* LaCuOS(001) [P4/nmm]/SrN6(001) [Fddd] interface: ML-r²SCAN+rVV10 with HSE06 band edges barrier height for holes going from LaCuOS to SrN6 2.75 eV
* WS2(0001) [P63/mmc]/Fe2O3(01-12) [R-3c] interface: ML-r²SCAN+rVV10 with HSE06 band edges barrier height for holes going from WS2 to Fe2O3 1.26 eV
* CaNb2O6(010) [Pbcn]/Si(100) [Fd-3m] interface, lattice match 2: ML-r²SCAN+rVV10 with HSE06 band edges barrier height for holes going from CaNb2O6 to Si -4.12 eV
* BaGeF6(11-20) [R-3m]/Ge(111) [Fd-3m] interface: ML-r²SCAN+rVV10 with HSE06 band edges barrier height for holes going from BaGeF6 to Ge -6.28 eV